{"formula": "β-BaAlF5", "case": "interstitial H, under the most favorable growth conditions for the defect", "xc": "ML-r2SCAN with HSE06 band edges", "remark": "further charges may be stable", "formation energy with Fermi level in mid gap [eV]": 1.34}
{"formula": "MoNi on amorphous ZrO2 with 7 O/nm² between them", "xc": "ML-r2SCAN", "remark": "a learned potential made the glass", "unrelaxed work of separation [J/m²]": 2.67}
{"formula": "C11H11NO5Zn", "sg": "P-1", "case": "interstitial Zn, under the most favorable growth conditions for the defect", "xc": "ML-r2SCAN with HSE06 band edges", "remark": "further charges may be stable", "formation energy with Fermi level in mid gap [eV]": 2.95}
{"formula": "La2Si2O7(1 1 0) surface", "sg": "Fd-3m", "xc": "ML-BEEF-vdW, on RPBE's structures", "adsorption energy of HCOO by BEEF-vdW [eV]": -0.69}
{"formula": "AtSe", "sg": "Cmc2_1", "xc": "ML-r2SCAN and r2SCAN+rVV10", "electronic permittivity": 10.5}
{"formula": "interface between YPt2 and O-terminated diamond(001)", "xc": "ML-r2SCAN with HSE06 band edges", "remark": "this method failed a lab check", "electron barrier [eV]": 4.16}
{"formula": "Hf3CrCo8Si6Ge", "sg": "I-4", "xc": "ML-PBEsol", "phonon-limited resistivity at 300 K [μΩ cm]": 72}
{"formula": "Ni5SnIrW2", "sg": "P4/mmm", "xc": "ML-r2SCAN", "energy of formation [eV/atom]": -0.03}
{"formula": "CrO(PO4)", "sg": "P4_2/mbc", "case": "missing P atom, under the most favorable growth conditions for the defect", "xc": "ML-r2SCAN with HSE06 band edges", "remark": "further charges may be stable", "formation energy with Fermi level in mid gap [eV]": 6.76}
{"formula": "Y2PuO2(1 0 5) surface", "sg": "I4/mmm", "xc": "ML-r2SCAN+rVV10", "surface energy [J/m2]": 1.22}
{"formula": "Bi2(SO3)3", "sg": "P2_1/c", "xc": "ML-r2SCAN", "hole mass [m_e]": 5.8}
{"formula": "amorphous Ge20Te52Se28 (at.%)", "xc": "ML-r2SCAN with HSE06's shift", "remark": "a learned potential made the glass; this method failed a lab check", "predicted Tauc gap [eV]": 0.87}
{"formula": "Ba3SiBr2(1 1 1) surface", "sg": "Fddd", "xc": "ML-r2SCAN+rVV10", "surface energy [J/m2]": 0.40}
{"formula": "Al", "sg": "Fm-3m", "case": "dilute Ta solute", "xc": "ML-r2SCAN", "heat of solution from its element [eV]": -0.74}
{"formula": "amorphous Si0.77Ge0.23O1.06N0.62", "xc": "ML-r2SCAN+rVV10", "remark": "a learned potential made the glass", "formation energy [eV/atom]": -1.92}
{"formula": "Y2RhCu2(0 0 1) surface", "sg": "Immm", "xc": "ML-RPBE", "adsorption energy of H by RPBE [eV]": -0.49}
{"formula": "NaSiBO4", "sg": "Cc", "xc": "ML-r2SCAN", "electronic permittivity": 2.52}
{"formula": "BaTe7S5", "sg": "C2", "xc": "ML-HSE06", "predicted band gap [eV]": 1.23}
{"formula": "ZrRh12Al3", "sg": "P4/mmm", "xc": "ML-r2SCAN", "predicted band gap [eV]": 0.00}
{"formula": "RbLaSnSe3", "sg": "P2_1/m", "xc": "ML-r2SCAN and r2SCAN+rVV10", "static permittivity": 13.5}
{"formula": "Au(111)–1L MoSSe (Se side down) interface", "xc": "ML-r2SCAN+rVV10 with HSE06 band edges", "remark": "this method failed a lab check", "electron barrier [eV]": 0.92}
{"formula": "ScTi4N4", "sg": "I4/m", "xc": "ML-r2SCAN", "phonon-limited resistivity at 300 K [μΩ cm]": 31.3}
{"formula": "GaN channel with an a-Ga0.7Hf0.3ON0.43 dielectric", "xc": "ML-r2SCAN with hybrid band edges", "remark": "a learned potential made the glass; this method failed a lab check", "electron barrier [eV]": 0.61}
{"formula": "Re8Cl15O16F5", "sg": "P6_3", "xc": "ML-HSE06", "electronic permittivity": 3.08}